Machine-learning estimates, not calculations

Q: What does ML-predicted HSE06 give for a defect pair of B-site Fe and As-site N in cubic AsB in F-43m (remark: shallow levels aren't counted)?
A: The (+/-) CTL above the VBM is 0.58 eV.

Task: estimate the ML-HSE06 result for a vacancy of Ga next to a vacancy of Ga in β-Ga2O3 in C2/m (remark: shallow levels aren't counted).
Answer: (4-/5-) CTL above the VBM 2.89 eV

Task: estimate the ML-estimated HSE06 result for a defect pair of C-site F and a Fe interstitial defect in 4H-CSi (remark: shallow levels aren't counted).
Answer: (+/0) CTL above the VBM 2.3 eV

Q: What does ML-HSE06 give for La on Zr's site next to interstitial Ni in monoclinic ZrO2 in P21/c (remark: shallow levels aren't counted)?
A: The (3+/2+) CTL above the VBM is 0.34 eV.

Task: estimate the surrogate HSE06 result for a defect pair of Al-site Y and a Na interstitial defect in alpha-Al2O3 in R-3c (remark: shallow levels aren't counted).
Answer: (+/-) CTL above the VBM 7.31 eV

Q: What does ML-estimated HSE06 give for a defect pair of Hf-site Mn and Hf-site Ta in baddeleyite-type HfO2 (remark: shallow levels aren't counted)?
A: The (2+/+) CTL above the VBM is 0.87 eV.

Q: What does ML-HSE06 give for a defect pair of In-site Re and O-site Te in c-In2O3 (remark: shallow levels aren't counted)?
A: The (4+/3+) CTL above the VBM is 1.2 eV.

Q: What does ML-predicted HSE06 give for Hf on Ga's site next to interstitial N in wurtzite GaN in P63mc (remark: shallow levels aren't counted)?
A: The (+/0) CTL above the VBM is 1.7 eV.

Task: estimate the surrogate HSE06 result for a defect pair of Si-site Cu and Si-site Ti in zircon-type O4SiZr (remark: shallow levels aren't counted).
Answer: (2-/3-) CTL above the VBM 3.78 eV

Task: estimate the surrogate HSE06 result for a defect pair of W-site Al and W-site Al in 2H-Se2W (remark: shallow levels aren't counted).
Answer: (2-/3-) CTL above the VBM 0.95 eV

Task: estimate the surrogate HSE06 result for a defect pair of S at a substitutional site and a C interstitial defect in Ge (remark: shallow levels aren't counted).
Answer: (+/0) CTL above the VBM 0.01 eV

Q: What does ML-HSE06 give for interstitial N next to interstitial vanadium (V, which isn't a vacancy) in rutile TiO2 in P42/mnm (remark: shallow levels aren't counted)?
A: The (7+/6+) CTL above the VBM is 0.07 eV.

Task: estimate the ML-estimated HSE06 result for C on Si's site next to interstitial Mn in diamond cubic Si in Fd-3m (remark: shallow levels aren't counted).
Answer: (+/0) CTL above the VBM 0.84 eV

Task: estimate the ML-predicted HSE06 result for a defect pair of Ga-site Nb and an As-site vacancy in CuAu-I ordered As2GaIn in P-4m2 (alloy in an ordered configuration) (remark: shallow levels aren't counted).
Answer: (+/0) CTL above the VBM 0.59 eV